Values estimated by a neural network for real and hypothetical materials

formula  space group  case  theory  remark  result
HfCa2O4  P2_1/c, monoclinic  carbon on the oxygen site  ML-r2SCAN with HSE06 band edges  further charges may be stable  ε(0/-1) − E_v 3.1 eV
WSi2(110)/1L Sb2Te3 contact  -  -  ML-r2SCAN+rVV10 with HSE06 band edges  this method failed a lab check  n-SBH -0.2 eV
Zr2Ni in contact with AlAs(001)  -  -  ML-r2SCAN with HSE06 band edges  this method failed a lab check  n-SBH 0.7 eV
AlScCa3Sb4  P1, triclinic  cadmium on the antimony site  ML-DFT-HSE06  further charges may be stable  ε(+1/0) − E_v 0.5 eV
film of largely disordered Ta3Be on SiO2  -  -  ML-DFT-r2SCAN  a learned potential made the glass  W_sep (unrelaxed) 3.0 J/m^2
In0.6875Ga0.3125As0.5625P0.4375/Al0.75Ga0.25As0.25Sb0.75 heterojunction, (001) orientation, at the in-plane lattice constant of In0.375Al0.625As  -  -  ML-HSE06 + SOC  this method failed a lab check  valence band offset of In0.6875Ga0.3125As0.5625P0.4375 with respect to Al0.75Ga0.25As0.25Sb0.75 -0.6 eV
amorphous Si0.9B0.1O1.95 on GaSb  -  -  ML-r2SCAN with hybrid band edges  a learned potential made the glass; this method failed a lab check  conduction band offset of Si0.9B0.1O1.95 with respect to GaSb 3.9 eV
MnFeAl2  F-43m  -  ML-DFT-r2SCAN  -  intraband plasma frequency 4.4 eV